Machine-learning estimates, not calculations

Calculations on vacancy-mediated Te diffusion on the O sublattice in Al$_2$O$_3$ (space group #12) (θ-phase, neutral) with ML-HSE06 yield a migration barrier of 4.45 eV.

Calculations on vacancy-mediated Zn diffusion on the Mo sublattice in Mo (space group #229) (bcc) with ML-predicted r²SCAN yield a migration barrier of 1.5 eV.

Calculations on interstitial In (In$_\text{i}$) diffusion in LaAlO$_3$ (space group #167) (rhombohedral, +3 charge state) with ML-estimated r²SCAN yield a migration barrier of 1.5 eV.

With ML-r²SCAN, we obtain for interstitial I (I$_\text{i}$) diffusion in Si$_3$N$_4$ (space group #176) (β-phase, -1 charge state) a migration barrier of 0.08 eV.

Calculations on interstitial Pd (Pd$_\text{i}$) diffusion in Ge (space group #227) (diamond-cubic, +2 charge state) with ML-r²SCAN yield a migration barrier of 0.47 eV.

With ML-r²SCAN, we obtain for Si migration by the interstitial mechanism in YOF (space group R-3m) (rhombohedral, charge 0) a migration barrier of 1.35 eV.

With estimated r²SCAN, we obtain for C migration by the vacancy mechanism in W (space group Im-3m) (bcc, on W's site, paired with a vacancy of W) a migration barrier of 1.87 eV.

With ML-r²SCAN, we obtain for I migration by the vacancy mechanism in GeO2 (space group P3121) (α-quartz, on O's site, paired with a vacancy of O, charge +1) a migration barrier of 3.44 eV.

With ML-estimated r²SCAN, we obtain for In migration by the vacancy mechanism in SiC (space group F-43m) (3C, on C's site, paired with a vacancy of C, charge +3) a migration barrier of 6.52 eV.

Calculations on interstitial H (H$_\text{i}$) diffusion in GaN (space group #186) (wurtzite, -1 charge state) with ML-estimated r²SCAN yield a migration barrier of 1.7 eV.

With ML-estimated r²SCAN, we obtain for vacancy-mediated La diffusion on the Zn sublattice in ZnTe (space group #216) (zinc-blende, -1 charge state) a migration barrier of 1.62 eV.

Calculations on interstitial Sc (Sc$_\text{i}$) diffusion in SiO$_2$ (space group #154) (α-quartz, +1 charge state) with ML-estimated HSE06 yield a migration barrier of 0.49 eV.

Calculations on vacancy-mediated I diffusion on the O sublattice in ZrO$_2$ (space group #14) (monoclinic, +1 charge state) with surrogate r²SCAN yield a migration barrier of 3.01 eV.

Calculations on interstitial O (O$_\text{i}$) diffusion in GaAs (space group #216) (zinc-blende, neutral) with estimated r²SCAN yield a migration barrier of 1.98 eV.

Calculations on interstitial As (As$_\text{i}$) diffusion in TiO$_2$ (space group #136) (rutile, -1 charge state) with estimated r²SCAN yield a migration barrier of 1.02 eV.

Calculations on interstitial N (N$_\text{i}$) diffusion in HfZrO$_4$ (space group #7) (ordered ferroelectric, -1 charge state) with ML-estimated r²SCAN yield a migration barrier of 0.84 eV.

Calculations on interstitial Ga (Ga$_\text{i}$) diffusion in BeO (space group #186) (wurtzite, -1 charge state) with surrogate r²SCAN yield a migration barrier of 1.05 eV.

Calculations on F migration by the interstitial mechanism in WS2 (space group P63/mmc) (bulk 2H, charge +1) with estimated r²SCAN yield a migration barrier of 1.26 eV.

Calculations on interstitial Ca (Ca$_\text{i}$) diffusion in BN (space group #216) (zinc-blende, +2 charge state) with ML-estimated r²SCAN yield a migration barrier of 2.14 eV.

With surrogate r²SCAN, we obtain for Sn migration by the interstitial mechanism in In2O3 (space group Ia-3) (bixbyite, charge +2) a migration barrier of 1.42 eV.

With ML-r²SCAN, we obtain for vacancy-mediated Re diffusion on the Ir sublattice in Ir (space group #225) (fcc) a migration barrier of 2.59 eV.

With estimated HSE06, we obtain for interstitial Ti (Ti$_\text{i}$) diffusion in InP (space group #216) (zinc-blende, +3 charge state) a migration barrier of 1.67 eV.

With surrogate HSE06, we obtain for interstitial P (P$_\text{i}$) diffusion in InGaZnO$_4$ (space group #10) (ordered crystalline, -1 charge state) a migration barrier of 1.06 eV.

Calculations on interstitial Ta (Ta$_\text{i}$) diffusion in HfSiO$_4$ (space group #141) (zircon-type, +1 charge state) with ML-predicted r²SCAN yield a migration barrier of 0.5 eV.

Calculations on La migration by the vacancy mechanism in Si (space group Fd-3m) (diamond-cubic, on Si's site, paired with a vacancy of Si, charge 0) with estimated r²SCAN yield a migration barrier of 2.77 eV.

Calculations on vacancy-mediated La diffusion on the C sublattice in C (space group #227) (diamond-cubic, +3 charge state) with ML-estimated HSE06 yield a migration barrier of 8.69 eV.

With ML-predicted r²SCAN, we obtain for interstitial Ge (Ge$_\text{i}$) diffusion in CdTe (space group #216) (zinc-blende, +2 charge state) a migration barrier of 0.79 eV.

Calculations on interstitial Pt (Pt$_\text{i}$) diffusion in Cu$_2$O (space group #224) (cuprite, +2 charge state) with ML-HSE06 yield a migration barrier of 0.87 eV.

With ML-predicted HSE06, we obtain for Nb migration by the vacancy mechanism in La2O3 (space group P-3m1) (hexagonal, on La's site, paired with a vacancy of La, charge -1) a migration barrier of 2.02 eV.

With ML-estimated r²SCAN, we obtain for vacancy-mediated P diffusion on the Ag sublattice in Ag (space group #225) (fcc) a migration barrier of 0.51 eV.

Calculations on vacancy-mediated Sr diffusion on the Y sublattice in Y$_2$O$_3$ (space group #206) (bixbyite, -4 charge state) with surrogate r²SCAN yield a migration barrier of 2.76 eV.

With ML-predicted HSE06, we obtain for Fe migration by the interstitial mechanism in Si2N2O (space group Cmc21) (orthorhombic, charge +1) a migration barrier of 0.41 eV.